Learned estimates of DFT results:

[ML-r²SCAN+rVV10] LiCl(001) (rock salt structure)/Zr(0001) interface: interface spacing = 2.59 Å